Estimates, from a fitted model

Columns: ML-estimated Debye temperature [K]; ML-estimated melting temperature [kelvins]
CuHfPtRe<sub>3</sub>Si 290, 2112
Sb2Te5 150, 738
B<sub>4</sub>Mo<sub>2</sub>Ru<sub>5</sub> 500, 2064
Al<sub>2</sub>GdNi<sub>5</sub> 380, 1550
Ba5In4I5 140, 1069
CaPd<sub>2</sub>As<sub>1.3</sub>Sb<sub>0.7</sub> 250, 1379
LaMg<sub>2</sub>PSi 400, 1627
CNi<sub>3</sub>Zn 310, 1367
AlNi<sub>2</sub>Ru 400, 1636
SbSe<sub>3</sub>Tl<sub>3</sub> 110, 624
B<sub>4</sub>Ru<sub>5</sub>Sc<sub>2</sub> 450, 2075
BaCo<sub>3</sub>Rh 230, 1303
YCo<sub>0.04</sub>Fe<sub>5.96</sub>Ge<sub>6</sub> 460, 1415
Ba<sub>0.81</sub>Sr<sub>0.19</sub>Pb<sub>3</sub> 130, 1010
GaNdSc 260, 1441
TiTc<sub>0.9</sub>As<sub>0.1</sub> 400, 2020
AgNdSn 260, 1567
Ag<sub>3</sub>Nd<sub>2</sub>RbS<sub>5</sub> 230, 1326
Ba<sub>4</sub>Cu<sub>5</sub>O<sub>22</sub>Si<sub>4</sub> (C2/m) 360, 1436
Cu<sub>6</sub>MgSn<sub>6</sub> 280, 834
Ga<sub>2</sub>HoMo 330, 1702
Ba<sub>2</sub>YCu<sub>3</sub>O<sub>6.6445</sub>S<sub>0.2055</sub> 380, 1656
Cu0.61In1.695Y0.565O4 410, 1862
BOSm<sub>3</sub> 290, 1750